Surrogate-model predictions

| formula | theory | remark | result |
|---|---|---|---|
| NaScO2(10-14) with a ZrN(100) overlayer | ML-r2SCAN+rVV10 | this method failed a lab check: work of separation | interface separation energy 2.44 J m⁻² |
| TaTe4(100) with a Ta5B6(010) overlayer | ML-r2SCAN+rVV10 | - | interface separation energy 2.32 J m⁻² |
| P2/c YTaO4(001) on Fm-3m RbI(100) | ML-r2SCAN+rVV10 | - | interface separation energy 0.62 J m⁻² |
| R-3m PdCoO2(01-12) on I4/mcm CoSn2(110) | ML-r2SCAN+rVV10 | - | interface separation energy 1.63 J m⁻² |
| PbSe(110) with an YAlO3(001) overlayer | ML-r2SCAN+rVV10 | - | interface separation energy 0.76 J m⁻² |
| Pm-3m MgAu(110) on Cmcm CrB(111) | ML-r2SCAN+rVV10 | - | interface separation energy 2.32 J m⁻² |
| Fm-3m Ag(110) on Pna21 ZnSiN2(010) | ML-r2SCAN+rVV10 | this method failed a lab check: work of separation | interface separation energy 1.1 J m⁻² |
| AlF3(01-12) with a PtTe2(0001) overlayer | ML-r2SCAN+rVV10 | this method failed a lab check: work of separation | interface separation energy 0.21 J m⁻² |
| CsPbF3(100) with a Hf(10-10) overlayer | ML-r2SCAN+rVV10 | this method failed a lab check: work of separation | interface separation energy 2.41 J m⁻² |
| P-1 CaGe2O5(010) on I4/mmm Sr2TiO4(001) | ML-r2SCAN+rVV10 | - | interface separation energy 0.62 J m⁻² |
| hexagonal NbN(10-10) with a VRh3(110) overlayer | ML-r2SCAN+rVV10 | - | interface separation energy 3.28 J m⁻² |
| hexagonal MoS2(0001) with an YbIn(100) overlayer | ML-r2SCAN+rVV10 | this method failed a lab check: work of separation | interface separation energy 1.52 J m⁻² |
| SrRuO3(100) with a ZrGe2(010) overlayer | ML-r2SCAN+rVV10 | - | interface separation energy 2.96 J m⁻² |
| R-3c NdAlO3(01-12) on Pca21 ZrO2(100) | ML-r2SCAN+rVV10 | - | interface separation energy 2.49 J m⁻² |
| TaN(10-10) [P-62m] with a HfB12(100) overlayer | ML-r2SCAN+rVV10 | - | interface separation energy 4.36 J m⁻² |
| Ca(111) in contact with MgWO4(−111) (wolframite type) | ML-r2SCAN+rVV10 | this method failed a lab check: a work of adhesion's change between two substrates | work of interfacial separation per unit area 1.74 J m⁻² |
| WB(001) with a PtSe2(0001) overlayer | ML-r2SCAN+rVV10 | - | interface separation energy 1.18 J m⁻² |
| GeSe(100) with an Ag3Sn(001) overlayer | ML-r2SCAN+rVV10 | this method failed a lab check: work of separation | interface separation energy 0.6 J m⁻² |
| Fm-3m GeTe(110) on Fd-3m Ca2Ta2O7(110) | ML-r2SCAN+rVV10 | - | interface separation energy 0.47 J m⁻² |
| TiH2(101) with a HoTe(100) overlayer | ML-r2SCAN+rVV10 | - | interface separation energy 1.1 J m⁻² |
| Ag2BaS2(0001) with a Re(0001) overlayer | ML-r2SCAN+rVV10 | this method failed a lab check: work of separation | interface separation energy 1.86 J m⁻² |
| ZrPtGe(100) with a TmMg(110) overlayer | ML-r2SCAN+rVV10 | - | interface separation energy 3.16 J m⁻² |
| SiS2(100) with a Ti(10-11) overlayer | ML-r2SCAN+rVV10 | this method failed a lab check: work of separation | interface separation energy 2.23 J m⁻² |
| TiO2(110) [P42/mnm] with a FeNi(100) overlayer | ML-r2SCAN+rVV10 | this method failed a lab check: work of separation | interface separation energy 1.88 J m⁻² |